# Estimates from a network trained on simulations for materials that may not exist (not calculations)

formula & functional & remark & result \\
\hline
Ge/AlxGa1−xAs (x = 0.4375) grown on InP(001) & ML-HSE06 + spin-orbit coupling & this method failed a lab check & valence band offset of Ge with respect to Al0.4375Ga0.5625As 0.8 eV \\
Si1−xGex (x = 0.0625)/In0.25Al0.75As0.125P0.875 grown on Ge(001) & ML-HSE06 + spin-orbit coupling & this method failed a lab check & valence band offset of Si0.9375Ge0.0625 with respect to In0.25Al0.75As0.125P0.875 0.6 eV \\
Hg0.375Cd0.125Mg0.5S/Si1−xGex (x = 0.6875) grown on Si0.75Ge0.25(110) & ML-HSE06 + spin-orbit coupling & this method failed a lab check & valence band offset of Hg0.375Cd0.125Mg0.5S with respect to Si0.3125Ge0.6875 -1.7 eV \\
AlN/In0.125Al0.5Ga0.375N grown on GaN(0001) & ML-HSE06 + spin-orbit coupling & this method failed a lab check & valence band offset of AlN with respect to In0.125Al0.5Ga0.375N -0.3 eV \\
GaAs1−xSbx (x = 0.6875)/In0.375Al0.625As0.5625Sb0.4375 grown on Zn0.75Mg0.25Te(110) & ML-HSE06 + spin-orbit coupling & this method failed a lab check & valence band offset of GaAs0.3125Sb0.6875 with respect to In0.375Al0.625As0.5625Sb0.4375 0.4 eV \\
CdS1−xTex (x = 0.375)/Al0.625Ga0.375As0.5Sb0.5 grown on InP(110) & ML-HSE06 + spin-orbit coupling & this method failed a lab check & valence band offset of CdS0.625Te0.375 with respect to Al0.625Ga0.375As0.5Sb0.5 -0.6 eV \\
Si1−xGex (x = 0.96875)/InxAl1−xAs (x = 0.4375) grown on AlAs(001) & ML-HSE06 + spin-orbit coupling & this method failed a lab check & valence band offset of Si0.03125Ge0.96875 with respect to In0.4375Al0.5625As 0.8 eV \\
In0.1875Al0.625Ga0.1875As/Al0.3125Ga0.6875P0.625Sb0.375 grown on GaAs(001) & ML-HSE06 + spin-orbit coupling & this method failed a lab check & valence band offset of In0.1875Al0.625Ga0.1875As with respect to Al0.3125Ga0.6875P0.625Sb0.375 -0.4 eV \\
AlAs0.9375P0.0625/AlP on Zn0.375Mg0.625S(110) & ML-HSE06 + spin-orbit coupling & this method failed a lab check & valence band offset of AlAs0.9375P0.0625 with respect to AlP 0.6 eV \\
GaAs1−xPx (x = 0.3125)/InxAl1−xP (x = 0.125) grown on GaAs(001) & ML-HSE06 + spin-orbit coupling & this method failed a lab check & valence band offset of GaAs0.6875P0.3125 with respect to In0.125Al0.875P 0.8 eV \\
In0.1875Ga0.8125As0.6875P0.3125/In0.5Al0.1875Ga0.3125P grown on GaAs(001) & ML-HSE06 + spin-orbit coupling & this method failed a lab check & valence band offset of In0.1875Ga0.8125As0.6875P0.3125 with respect to In0.5Al0.1875Ga0.3125P 0.5 eV \\
HgxCd1−xTe (x = 0.125)/CdTe grown on Hg0.1875Zn0.25Cd0.4375Mg0.125Te(001) & ML-HSE06 + spin-orbit coupling & this method failed a lab check & valence band offset of Hg0.125Cd0.875Te with respect to CdTe 0.1 eV \\
ZnxCd1−xSe (x = 0.25)/AlAs1−xPx (x = 0.0625) grown on Zn0.625Cd0.375Se(001) & ML-HSE06 + spin-orbit coupling & this method failed a lab check & valence band offset of Zn0.25Cd0.75Se with respect to AlAs0.9375P0.0625 -0.4 eV \\
AlAs0.375Sb0.625/In0.3125Al0.0625Ga0.625As on InP(001) & ML-HSE06 + spin-orbit coupling & this method failed a lab check & valence band offset of AlAs0.375Sb0.625 with respect to In0.3125Al0.0625Ga0.625As 0.1 eV \\
GaAs1−xSbx (x = 0.9375)/InxAl1−xAs (x = 0.8125) grown on Ge(110) & ML-HSE06 + spin-orbit coupling & this method failed a lab check & valence band offset of GaAs0.0625Sb0.9375 with respect to In0.8125Al0.1875As 0.9 eV \\
AlP/GaAs1−xPx (x = 0.25) grown on ZnSe(001) & ML-HSE06 + spin-orbit coupling & this method failed a lab check & valence band offset of AlP with respect to GaAs0.75P0.25 -0.9 eV \\